These calculated values have been blurred a little, so none is exact

## HfZrO4 (Pc), substitutional Mg on the Hf sublattice next to an extra, interstitial H atom, an ordered alloy
approximate HSE06 results
binding energy (positive if they attract) (Fermi level at the conduction band's bottom): -0.38 eV